# Approximate values from a learned model for known or invented materials

With ML-r2SCAN, we obtain for C₂Li₂O₆Zn in C222₁, no. 20 (remark: without LO-TO splitting) a highest zone-center phonon of 1540 cm⁻¹.
Calculations on the point defect Ta_S in Ga₂S₃ (gallium(III) sulfide) in P6₁, no. 169 (optimal growth conditions for forming the defect) with ML-r2SCAN with HSE06 band edges (remark: further charges may be stable) yield a formation energy with Fermi level in mid gap of 3.7 eV.
Calculations on PbTiO3/AgTaO3 on YScO3(001) with an ML model of a dielectric-dependent hybrid + SOC (remark: this method failed a lab check) yield a hole barrier from the first layer into the second of 0.5 eV.
Calculations on MgAu on GaN(000-1) with ML-r2SCAN yield an interface energy of 1.3 J/m².
With ML-r2SCAN, we obtain for the (100) surface plane of Ca₃La₃Lu₃O₁₆Pd₂ in Cmc2₁, no. 36 an ionization energy of 4.5 eV.
With ML-rev-vdW-DF2, we obtain for Ra₂S₆U in P4₂/nmc, no. 137 an estimated band gap of 0.2 eV.
Calculations on Pmn2₁ Cu₂ZnSiS₄ (110) contacted by P4/mmm TiAl (110) with ML-r2SCAN+rVV10 with HSE06 band edges (remark: this method failed a lab check) yield an electron barrier of 1.5 eV.
Calculations on the interface between Zr₅Ge₃ and F-terminated diamond (110) with ML-r2SCAN with HSE06 band edges (remark: this method failed a lab check) yield an electron barrier of 0.7 eV.
With an ML model of a dielectric-dependent hybrid + SOC, we obtain for the K₀.₅Ag₀.₅NbO₃/AgNbO₃ interface, (001) orientation, at the in-plane lattice constant of PbZr₀.₇₅Sn₀.₂₅O₃ (remark: this method failed a lab check) a hole barrier from the first layer into the second of -0.2 eV.
Calculations on non-crystalline Ge₈As₄₄Se₄₈ with ML-r2SCAN+rVV10 (remark: a learned potential made the glass) yield a formation energy of 0.0 eV/atom.
With ML-r2SCAN, we obtain for a dilute Al dopant in Cu (copper) in Fm3̄m, no. 225 a heat of solution from its element of -0.8 eV.
Calculations on the neutral point defect V_Si in RuSi (ruthenium monosilicide) in P2₁3, no. 198 (at the Si-rich extreme) with ML-r2SCAN yield a formation energy of 3.3 eV.